Surrogate-model predictions for known or invented materials (not first-principles results):

With ML-r2SCAN+U, we obtain for orthorhombic MoGaNa₂F₈ (space group Cmmm, orthorhombic) a hole mass of 20.1 m_e.
Calculations on Tl6MgCl8 (space group Fm-3m) with ML-r2SCAN+rVV10 yield a hole mass of 0.69 m_e.
With ML-r2SCAN+rVV10, we obtain for Pb2SBr2 (space group Cmcm) a hole mass of 0.81 m_e.
With ML-r2SCAN+rVV10, we obtain for HgGaTeCl (space group P3m1) a hole mass of 0.46 m_e.